Estimates, from a fitted model

# ML-estimated fundamental gap [electronvolts]; ML-estimated compression modulus [GPa]
RbSiAsS$_5$ (P2$_1$/c) = 2.6, 16.9
TiCsAsS$_5$ = 1.6, 21.7
Ba$_3$FeH$_{0.06}$S$_4$Cl$_{0.94}$ = 1.7, 41.2
GaCd$_2$CuS$_4$ = 2.1, 71
Ca3Ta5NO14 = 3.2, 161
Sr$_{1.5}$Ba$_{1.5}$S$_{0.92}$O$_{0.06}$Bi = 0.79, 35.0
Li$_{0.95}$Zn$_{0.02}$Ge$_{1.98}$Ga$_{0.05}$N$_3$ = 3.8, 139
Fe$_{0.3}$Ni$_{1.7}$P$_2$S$_6$ = 1.5, 31.9